Compound	Space group	Theory	Remark	Result
Cd3Sr in contact with Al2O3	-	ML-DFT (r2SCAN)	a learned potential made the glass; this method failed a lab check	EWF 3.4 eV
SrZn4AgSb2Au5	P63/mmc	ML-DFT (r2SCAN)	-	resistivity ρ at 300 K 29 μΩ-cm